Predictions of a model fitted to DFT (not calculations)

1L WSSe (S side down) on an aluminum(100) electrode was studied in ML-r2SCAN+rVV10 with HSE06 band edges (remark: this method failed a lab check), where its n-type SBH equals 0.51 eV. Within ML-r2SCAN+rVV10 with HSE06 band edges, 1L bismuth oxybromide on a tantalum nitride (110) electrode (remark: this method failed a lab check) is found to have an n-type SBH of -0.52 eV. monolayer PbI2 on NiAl(110) was studied in ML-r2SCAN+rVV10 with HSE06 band edges (remark: this method failed a lab check), where its n-type SBH equals 0.47 eV. Within ML-r2SCAN+rVV10 with HSE06 band edges, 1L palladium diselenide on a magnesium(10-10) electrode (remark: this method failed a lab check) is found to have an n-type SBH of 0.84 eV. 1L indium monoselenide on a silver(100) electrode was studied in ML-r2SCAN+rVV10 with HSE06 band edges (remark: this method failed a lab check), where its n-type SBH equals 0.12 eV. Within ML-r2SCAN+rVV10 with HSE06 band edges, 1L gallium(II) sulfide on a copper(111) electrode (remark: this method failed a lab check) is found to have an n-type SBH of 0.55 eV. 1L tin selenide on an iridium(111) electrode was studied in ML-r2SCAN+rVV10 with HSE06 band edges (remark: this method failed a lab check), where its n-type SBH equals 0.77 eV. Within ML-r2SCAN+rVV10 with HSE06 band edges, 1L tin disulfide on a nickel(100) electrode (remark: this method failed a lab check) is found to have an n-type SBH of 0.65 eV. Within ML-r2SCAN+rVV10 with HSE06 band edges, 1L platinum ditelluride on a cobalt(0001) electrode (remark: this method failed a lab check) is found to have an n-type SBH of 0.92 eV. 1L zirconium nitride chloride on a silver(100) electrode was studied in ML-r2SCAN+rVV10 with HSE06 band edges (remark: this method failed a lab check), where its n-type SBH equals 0.11 eV. 1L palladium diselenide on a niobium carbide (100) electrode was studied in ML-r2SCAN+rVV10 with HSE06 band edges (remark: this method failed a lab check), where its n-type SBH equals 0.72 eV. monolayer GeSe on ZrSiTe was studied in ML-r2SCAN+rVV10 with HSE06 band edges (remark: this method failed a lab check), where its n-type SBH equals 1.57 eV. Within ML-r2SCAN+rVV10 with HSE06 band edges, 1L bismuth selenide on a zirconium silicon telluride electrode (remark: this method failed a lab check) is found to have an n-type SBH of -0.40 eV. monolayer arsenene on IrO2(110) was studied in ML-r2SCAN+rVV10 with HSE06 band edges (remark: this method failed a lab check), where its n-type SBH equals 0.66 eV. Within ML-r2SCAN+rVV10 with HSE06 band edges, 1L MoSSe (S side down) on an indium(101) electrode (remark: this method failed a lab check) is found to have an n-type SBH of 0.18 eV. 1L indium monoselenide on a vanadium(110) electrode was studied in ML-r2SCAN+rVV10 with HSE06 band edges (remark: this method failed a lab check), where its n-type SBH equals 0.95 eV.